Machine-learning estimates, not calculations

compound & functional & remark & work of separation per unit area [J m⁻²] \\
\hline
body-centered cubic Mo(110) on a cubic GeTe(110) substrate & ML-predicted r2SCAN+rVV10 & this method failed a lab check: work of separation & 2.53 \\